Neural-network predictions for possibly hypothetical materials (not first-principles results)

CaGe2In2O7 (R32), at 300 K / ML-r2SCAN / phonon thermal conductivity of the isotopically pure crystal: 4.6 W/m-K
BiCuF6Mg (P42nm), at 300 K / ML-r2SCAN / phonon thermal conductivity of the isotopically pure crystal: 1.50 W/m-K
Sr2Ca5CdO12 (P-1) / ML-r2SCAN / isotopically pure average lattice thermal conductivity at 300 K (r2SCAN, BTE): 3.3 W/m-K
Sr2DyMoO6 (P21/c), at 300 K / ML-r2SCAN / phonon thermal conductivity of the isotopically pure crystal: 2.80 W/m-K
CdHfO3 (Pnma), at 300 K / ML-r2SCAN / phonon thermal conductivity of the isotopically pure crystal: 3.3 W/m-K
PtAuAsS2 (Cc) / ML-r2SCAN / isotopically pure average lattice thermal conductivity at 300 K (r2SCAN, BTE): 9.4 W/m-K
FeO4Sb (Cmmm), temperature: 300 / ML-r2SCAN / isotopically pure average lattice thermal conductivity at 300 K (r2SCAN, BTE): 31.9 W/m-K
Cs3IO5 (Cmcm) / ML-r2SCAN / isotopically pure average lattice thermal conductivity at 300 K (r2SCAN, BTE): 0.73 W/m-K
K2O (Fm-3m) / ML-r2SCAN / isotopically pure average lattice thermal conductivity at 300 K (r2SCAN, BTE): 4.4 W/m-K
Ac6CdHfO18Ra6 (R-3), at 300 K / ML-r2SCAN / phonon thermal conductivity of the isotopically pure crystal: 1.38 W/m-K
Ba2MnSe5Zr (Cmc21), temperature: 300 / ML-r²SCAN+rVV10 / isotopically pure average lattice thermal conductivity at 300 K (r2SCAN, BTE): 1.19 W/m-K
C3N4 (P63/m) / ML-r2SCAN / isotopically pure average lattice thermal conductivity at 300 K (r2SCAN, BTE): 110 W/m-K